Rough figures, taken from calculations and perturbed at random

1. bixbyite scandium oxide, diffusion of interstitial F, q=-1: approximate DFT-r2SCAN migration barrier for 3D percolation 1.83 eV
2. wurtzite AlN [P63mc], B on Al's site next to interstitial H: approximate DFT-HSE06 binding energy for B_Al^0 + H_i^1- ⇌ (B_Al–H_i)^1- (isolated defects minus complex) 0.36 eV
3. wurtzite gallium nitride [#186], vacancy–S complex (V_N–S_N): approximate DFT-HSE06 binding energy for S_N^1+ + V_N^0 ⇌ (S_N–V_N)^1+ (isolated defects minus complex) 0.77 eV
4. diamond-cubic germanium [#227], O–B complex (O_i–B_Ge): approximate DFT-HSE06 binding energy for p-type limit, EF = Ev (isolated defects minus complex) 1.12 eV
5. rhombohedral perovskite lanthanum aluminate, vacancy–Mg complex (V_La–Mg_Al): approximate DFT-HSE06 (remark: the host may rearrange around Mg_Al–v_La(0)) binding energy for neutral defects (isolated defects minus complex) 1.4 eV
6. anatase titanium dioxide, diffusion of interstitial In, q=+3: approximate DFT-HSE06 migration barrier for 3D percolation 0.75 eV
7. CaF2 [Fm-3m], Na on Ca's site next to Na on Ca's site: approximate DFT-HSE06 trap level Et − Ev (0/1-) 0.99 eV
8. HfZrO4 (HZO) [#7], C–C complex (C_O–C_O), chemically ordered alloy: approximate DFT-HSE06 (remark: a level of C_O–C_O may be missing) binding energy for C_O^2+ + C_O^2+ ⇌ (C_O–C_O)^4+ (isolated defects minus complex) 3.7 eV
9. 3C-gallium phosphide, vacancy–Mg complex (V_Ga–Mg_Ga): approximate DFT-HSE06 (remark: Mg_Ga–v_Ga can rearrange into a lower defect) trap level Et − Ev (2-/3-) 1.38 eV
10. α-quartz silica, Zr–C complex (Zr_Si–C_O): approximate DFT-HSE06 (remark: C_O–Zr_Si(+2) may not be converged; the host may rearrange around C_O–Zr_Si(+1)) trap depth Ec − Et (2+/1+) 5.19 eV
11. zinc-blende aluminum arsenide [#216], Te–O complex (Te_As–O_As): approximate DFT-HSE06 binding energy for O_As^1+ + Te_As^1+ ⇌ (O_As–Te_As)^2+ (isolated defects minus complex) -0.03 eV
12. zinc-blende cadmium telluride [#216], As–As complex (As_Te–As_Te): approximate DFT-HSE06 (remark: a lower state of As_Te–As_Te(-1) may be missing) binding energy for As_Te^1- + As_Te^0 ⇌ (As_Te–As_Te)^1- (isolated defects minus complex) -0.19 eV
13. GeO2 [P3121], Sb migration by the interstitial mechanism, α-quartz, charge +3: approximate DFT-r2SCAN migration energy along [0 0 1] 1.31 eV
14. c-silicon, Sn–S complex (Sn_Si–S_Si): approximate DFT-HSE06 binding energy for S_Si^0 + Sn_Si^0 ⇌ (S_Si–Sn_Si)^0 (isolated defects minus complex) 0.68 eV
15. monoclinic hafnium oxide [#14], La–Ba complex (La_Hf–Ba_Hf): approximate DFT-HSE06 binding energy for Ba_Hf^2- + La_Hf^1- ⇌ (Ba_Hf–La_Hf)^3- (isolated defects minus complex) -0.03 eV
16. wurtzite zinc oxide, N–Ga complex (N_O–Ga_Zn): approximate DFT-HSE06 trap level Et − Ev (1+/0) 0.16 eV
17. zinc-blende gallium arsenide, Ga–Ga complex (Ga_As–Ga_As): approximate DFT-HSE06 trap level Et − Ev (1+/0) 0.61 eV
18. A-lanthanum oxide, vacancy–Al complex (V_La–Al_La): approximate DFT-HSE06 (remark: the host may rearrange around Al_La–v_La(0); Al_La–v_La can rearrange into a lower defect; the host may rearrange around v_La(0)) binding energy for Al_La^0 + V_La^0 ⇌ (Al_La–V_La)^0 (isolated defects minus complex) 0.12 eV
19. zircon-type ZrSiO4, Y–F complex (Y_Zr–F_O): approximate DFT-HSE06 binding energy for F_O^1+ + Y_Zr^1- ⇌ (F_O–Y_Zr)^0 (isolated defects minus complex) 0.3 eV
20. tungstenite (tungsten disulfide) [#194], Re–N complex (Re_W–N_S): approximate DFT-HSE06 (remark: the donor level of Re_W is probably too deep) binding energy for n-type limit, EF = Ec (isolated defects minus complex) -0.27 eV
21. 2H-tungsten diselenide [#194], H–Re complex (H_i–Re_W): approximate DFT-HSE06 (remark: the donor level of Re_W is probably too deep) binding energy for EF = Ev + Eg/2 (isolated defects minus complex) -0.15 eV
22. monoclinic ZrO2 [P21/c], Ga on Zr's site next to Nb on Zr's site: approximate DFT-HSE06 binding energy for n-type limit, EF = Ec (isolated defects minus complex) -0.02 eV
23. tetragonal SrTiO3 [I4/mcm], Na on Sr's site next to Nb on Ti's site: approximate DFT-HSE06 (remark: sensitive to the host's soft mode; the perfect host can distort, which the reference lacks) binding energy for Na_Sr^1- + Nb_Ti^1+ ⇌ (Na_Sr–Nb_Ti)^0 (isolated defects minus complex) 0.13 eV
24. MgO [Fm-3m], B migration by the interstitial mechanism, rock-salt, charge +3: approximate DFT-r2SCAN migration barrier for 3D percolation 2.33 eV